Estimated by a model fitted to DFT

P3$_1$21 GaPO$_4$ (10$\bar{1}$0) grown on Cmc2$_1$ Si$_2$N$_2$O (100)
functional: ML-estimated r2SCAN+rVV10
ideal work of separation: 2.1 J m⁻²

P4/mmm CuAu(110) on C2/c Y2SiO5(10-1)
functional: ML-estimated r2SCAN+rVV10
remark: this method failed a lab check: work of separation
ideal work of separation: 0.9 J m⁻²

F$\bar{4}$3m TiCoSb (110) grown on I$\bar{4}$2d CuInSe$_2$ (101)
functional: ML-estimated r2SCAN+rVV10
ideal work of separation: 1.4 J m⁻²

P$\bar{6}$m2 TaN (10$\bar{1}$0) grown on Fm$\bar{3}$m PtIn$_2$ (111)
functional: ML-estimated r2SCAN+rVV10
ideal work of separation: 1 J m⁻²

Pm$\bar{3}$m YZn (110) grown on P4/mbm Mo$_3$B$_2$ (201)
functional: ML-estimated r2SCAN+rVV10
ideal work of separation: 3.6 J m⁻²

Fm$\bar{3}$m CoSi$_2$ (111) grown on P3$_1$21 IrGe$_4$ (0001)
functional: ML-estimated r2SCAN+rVV10
ideal work of separation: 3 J m⁻²

P4/nmm SrTiN$_2$ (001) grown on R$\bar{3}$m RbTmS$_2$ (10$\bar{1}$1)
functional: ML-estimated r2SCAN+rVV10
ideal work of separation: 0.5 J m⁻²

P6/mmm TaB$_2$ (10$\bar{1}$1) grown on P4/mmm CuAu (110)
functional: ML-estimated r2SCAN+rVV10
ideal work of separation: 2.7 J m⁻²

Cmce CoGe$_2$ (110) grown on P6/mmm YbSi$_2$ (10$\bar{1}$1)
functional: ML-estimated r2SCAN+rVV10
ideal work of separation: 2.4 J m⁻²

P6$_3$/mmc Co (10$\bar{1}$0) grown on P2$_1$/c MoO$_2$ (010)
functional: ML-estimated r2SCAN+rVV10
ideal work of separation: 2 J m⁻²

Pm$\bar{3}$n Cr$_3$Si (110) grown on Pnma GeS (100)
functional: ML-estimated r2SCAN+rVV10
remark: this method failed a lab check: work of separation
ideal work of separation: 3.4 J m⁻²

P6$_3$/mmc Sr (10$\bar{1}$0) grown on C2/c Cu$_6$Sn$_5$ (001)
functional: ML-estimated r2SCAN+rVV10
ideal work of separation: 1.8 J m⁻²

P63/mcm Hf5Al3N(10-10) on F-43m GaAs(110)
functional: ML-estimated r2SCAN+rVV10
remark: this method failed a lab check: work of separation
ideal work of separation: 2.1 J m⁻²

Cmcm TaB(111) on Pm-3m TiRe(111)
functional: ML-estimated r2SCAN+rVV10
ideal work of separation: 5 J m⁻²

Mo(110) on In2O3(01−12) (corundum structure)
functional: ML-estimated r2SCAN+rVV10
remark: this method failed a lab check: a work of adhesion's change between two substrates
ideal work of separation: 3 J m⁻²

V (110) bonded to Ta$_2$Si (101) (CuAl2 type)
functional: ML-estimated r2SCAN+rVV10
remark: this method has passed no lab check, and failed one on pairs that react
ideal work of separation: 4.9 J m⁻²

Cmc21 ZrGeTe4(010) on R-3m RbSmS2(0001)
functional: ML-estimated r2SCAN+rVV10
ideal work of separation: 0.3 J m⁻²

Pm$\bar{3}$m HoRh (110) grown on I4$_1$/a ZrGeO$_4$ (001)
functional: ML-estimated r2SCAN+rVV10
remark: this method failed a lab check: work of separation
ideal work of separation: 2.4 J m⁻²

Cu$_3$Au (111) bonded to HfSi$_2$ (111) (C49 type)
functional: ML-estimated r2SCAN+rVV10
remark: this method has passed no lab check, and failed one on pairs that react
ideal work of separation: 2.7 J m⁻²

Fm-3m Cu(100) on Pm-3m SrHg(100)
functional: ML-estimated r2SCAN+rVV10
ideal work of separation: 2.1 J m⁻²

C2/c Cu6Sn5(001) on Pm-3m Cu3Au(100)
functional: ML-estimated r2SCAN+rVV10
ideal work of separation: 2.6 J m⁻²

F$\bar{4}$3m BeTe (110) grown on R$\bar{3}$m B$_6$O (01$\bar{1}$2)
functional: ML-estimated r2SCAN+rVV10
ideal work of separation: 1.2 J m⁻²

I4$_1$md NbP (101) grown on Cmcm CaTi$_2$O$_4$ (001)
functional: ML-estimated r2SCAN+rVV10
ideal work of separation: 2.1 J m⁻²

Im$\bar{3}$m Cs (110) grown on P2$_1$/c As$_2$Se$_3$ (010)
functional: ML-estimated r2SCAN+rVV10
remark: this method failed a lab check: work of separation
ideal work of separation: 0.9 J m⁻²

P$\bar{3}$m1 NiTe$_2$ (0001) grown on I4/mmm Bi$_2$O$_2$Se (101)
functional: ML-estimated r2SCAN+rVV10
remark: this method failed a lab check: work of separation
ideal work of separation: 0.4 J m⁻²

Pbam Y$_4$C$_5$ (100) grown on Pm$\bar{3}$m LuPd (100)
functional: ML-estimated r2SCAN+rVV10
ideal work of separation: 1.9 J m⁻²

Fm-3m Cu(110) on P63/mmc RhTe(10-10)
functional: ML-estimated r2SCAN+rVV10
ideal work of separation: 1.6 J m⁻²

P6$_3$/mmc Dy (0001) grown on P4/mmm MnPd (110)
functional: ML-estimated r2SCAN+rVV10
ideal work of separation: 3.2 J m⁻²

Pnma LaScO$_3$ (100) grown on Fm$\bar{3}$m CaO (100)
functional: ML-estimated r2SCAN+rVV10
ideal work of separation: 1.1 J m⁻²

Cr (110) bonded to ScPO$_4$ (100) (zircon type)
functional: ML-estimated r2SCAN+rVV10
remark: this method failed a lab check: a work of adhesion's change between two substrates
ideal work of separation: 0.9 J m⁻²

P6$_3$/mmc Cd (0001) grown on Pnma SnSe (100)
functional: ML-estimated r2SCAN+rVV10
remark: this method failed a lab check: work of separation
ideal work of separation: 0.5 J m⁻²

Fm$\bar{3}$m TiC (100) grown on Pm$\bar{3}$m ZrIr$_3$ (100)
functional: ML-estimated r2SCAN+rVV10
ideal work of separation: 4 J m⁻²